ML estimates for possibly hypothetical materials (not calculations):

Crystal, Symmetry, Theory, Shear modulus [GPa]
Rb2K2ZrPo4, P-1, ML-r2SCAN+rVV10, 4.52
Y2Al2Ge3As2Pt3, R-3m, ML-r2SCAN, 40.5
MgBeSe2, Pna21, ML-r2SCAN+rVV10, 29.0
Lu9Sc2Al27Ag9Au4, Fmm2, ML-r2SCAN, 57
Ag2Cd2O3, I41/amd, ML-r2SCAN, 19.6
MnMoS3F2, Cmcm, ML-r2SCAN+U, 25.5
La2Ir5Zn5, Pmmm, ML-r2SCAN, 65
TlLuS2, R-3m, ML-r2SCAN+rVV10, 32.1